Neural-network predictions for possibly hypothetical materials (not calculations):

With ML-r2SCAN+U, we obtain for Y2MgPdO6 (P21/c) an effective mass (holes) of 2.87 mₑ.